Estimates from a network trained on simulations for materials that may not exist (not first-principles results)

Calculations on 81SiO2·9.5B2O3·9.5Li2O glass with ML-r²SCAN with HSE06's shift (remark: a learned potential made the glass; this method failed a lab check) yield a predicted band gap energy by the Tauc method of 7.47 eV.

With ML-r²SCAN+rVV10, we obtain for amorphous Al46Ti30Mo20Zr4 oxide (remark: a learned potential made the glass) a density of 4.13 g/cm^3.

Calculations on K2NaUSe4 (P1, no. 1) with ML-DD-r²SCANH with spin-orbit coupling yield a predicted Eg of 2.14 eV.

With ML-r²SCAN+rVV10, we obtain for MgAgTe3As (P1, no. 1) a hole eff. mass of 0.68 m_e.

With ML-r²SCAN with HSE06 band edges, we obtain for a Co substitutional on Al in LiBa3AlSb2Se2 (P2/m, no. 10) (remark: further charges may be stable) a (+/0) donor level above the valence band of 0.09 eV.

With ML-DFT (r2SCAN), we obtain for Cs2VOF5 (I4mm, no. 107) a formation energy per atom of -3.09 eV per atom.

Calculations on SrHfSi2O7 (P2_1/c, no. 14) with ML-hybrid DFT (HSE06) yield a total (electronic + ionic) dielectric constant of 9.5.

With ML-DFT (r2SCAN), we obtain for the (010) surface of K4Ba6Cd3Ge3Sb9As3 (Cc, no. 9) a surface formation energy of 0.47 J/m^2.